Ba₂SrZr₂Si₃O₁₃ [I4/mmm, no. 139] (at T = 300 K) was studied in ML-DFT-r2SCAN, where its isotopically pure lattice thermal conductivity equals 4.2 W/(m K).